These calculated values have been blurred a little, so none is exact.

The approximate HSE06 + spin-orbit coupling data give the shift of the electron barrier for Ga for Si in plane 3 (site 1, with 3 Ge and 1 Si as neighbours) at a contact of amorphous Ti0.50(Si,Ge)0.50 on Si0.5Ge0.5, sample 17 as 0.73 eV.
Applied to interstitial In in the amorphous film of an a-Ti0.50Si0.50/Si contact (site 1, 1 Ti and 8 Si neighbors, sample 25), approximate r2SCAN (VASP, relaxed, spin orbit: False) gives the shift of the electron barrier as about 0.1 eV.
The value we adopt for the approximate r2SCAN (VASP, relaxed) shift of the electron barrier of As for Si in the film (site 5, with 7 Ti and 1 Si as neighbours) at a contact of amorphous Ti0.50Si0.50 on Si, sample 4 is -0.08 eV.
Note that the approximate r2SCAN (VASP, relaxed) shift of the electron barrier for Sb_Si at the a-Ti0.33(Si,Ge)0.67/Si0.5Ge0.5 contact (sample 4, plane 1, site 2, neighbors: 2 Ti, 2 Ge, 2 Si) is about 0.05 eV.
Approximate r2SCAN (VASP, unrelaxed) | sample 11 of silicon contacted by amorphous Ti0.50Si0.50 with the Si atom at site 1 of plane 1 (adjacent to 3 Ti and 3 Si) replaced by Ga | shift of the electron barrier | 0.0 eV
Question: For Sb for Si in plane 1 (site 1, with 3 Ti and 3 Si as neighbours) at a contact of amorphous Ti0.50Si0.50 on Si, sample 7, what is the shift of the electron barrier in approximate r2SCAN (VASP, relaxed)? Answer: about -0.11 eV.
With exchange and correlation described by approximate HSE06 + spin-orbit coupling, the shift of the electron barrier for sample 2 of the contact of amorphous Ni0.50(Si,Ge)0.50 on Si0.5Ge0.5 with Ge replaced by Sn at plane 2, site 4 (2 Ge and 2 Si neighbours) is about -0.08 eV.
Entry for As for Si in the film (site 1, with 1 Ti, 1 Ge and 3 Si as neighbours) at a contact of amorphous Ti0.50(Si,Ge)0.50 on Si0.5Ge0.5, sample 12: approximate r2SCAN (VASP, relaxed) shift of the electron barrier = about -0.4 eV.
